About these data: all values are estimated by a machine-learned model of the named method and are neither calculated nor measured. Some random noise has been added.

The ML-estimated HSE06 result for the interstitial detachment energy (cost of moving the added interstitial far from the cluster, all species neutral) of a single zirconium interstitial bound to a vacancy with four Zn on neighbouring lattice sites in diamond cubic Si (Fd-3m) is 2.5 eV.
For a complex of one vacancy and two C on adjoining lattice sites in α-Ge after capturing lithium at an interstitial site (remark: all defects neutral), the interstitial-to-cluster binding energy at the ML-estimated HSE06 level of theory is 2.7 eV.
Result for the PtZn/silicon(100) heterointerface hosting aluminum on a host lattice site (remark: an idealized interface), ML-estimated r2SCAN level, interface segregation energy (lowest-energy interface site minus semiconductor bulk site): -1.7 eV.
In the case of magnesium on the Si sublattice at the interface that silicon(111) forms with Ag3Sb (relaxed from COD 1510041) (remark: an idealized interface), the interface segregation energy (lowest-energy interface site minus semiconductor bulk site) from ML-estimated r2SCAN is -1.94 eV.
Question: For molybdenum at an interstitial site bound to the PV cluster in diamond-cubic germanium (remark: all defects neutral), what is the incremental interstitial binding energy in ML-estimated HSE06? Answer: 3.6 eV.
In this work, the binding energy (positive if they attract) (between neutral defects) for a Hf–Be defect pair (Hf_i–Be_In) in CuAu-I ordered InGaAs2 (an ordered alloy) at the ML-estimated HSE06 level is 0.9 eV.
ML-estimated HSE06 predicts the E$_b$ (neutral defects, > 0 is attractive) for the Hf$_\text{i}$-Ca$_\text{Ge}$ complex in α-quartz GeO$_2$ (P3$_1$21) to be about 8.06 eV.
For the tungsten–arsenic complex (W$_{Si}$–As$_{C}$) in zinc-blende carborundum, the pairing energy for neutral defects (positive if bound) expected from ML-estimated HSE06 is 1.4 eV.
The segregation energy (negative when the best interface site is more stable than a site inside the semiconductor) for platinum at an interstitial site at the boundary between silicon(110) and a film of nickel triphosphide (remark: an idealized interface), according to ML-estimated r2SCAN, is -1.62 eV.
For the interface segregation energy of the gold interstitial placed at the a-Al0.6Si0.4O1.7-on-silicon(100) interface (remark: an idealized interface; a learned potential made the glass), ML-estimated r2SCAN yields -0.74 eV.
With the ML-estimated HSE06 functional, the pair binding energy (energy cost of separating the pair) for neutral pair from neutral constituents for a bismuth substitutional on sulfur paired with an oxygen substitutional on sulfur (Bi$_\text{S}$–O$_\text{S}$) in molybdenite (moly disulfide) (No. 194) works out to 0.1 eV.
Q: What is the ML-estimated r²SCAN+rVV10 relaxed adhesion energy (work per area to split the interface, minimized over which surface keeps the impurity) for gold(001) in contact with Ru-terminated ruthenium monosilicide (111) (caesium chloride structure) across an interface containing oxygen at a dose of 6.8e14 cm^-2 (remark: this method has passed no lab check, and failed one on pairs that react)? A: 1.0 J/m².
We report the ML-estimated r2SCAN interfacial segregation energy (energy at the preferred interface site, taking the semiconductor interior as zero) for a single phosphorus atom replacing Si placed at the scandium-on-SiGe(110) interface (remark: an idealized interface) as -2.02 eV.
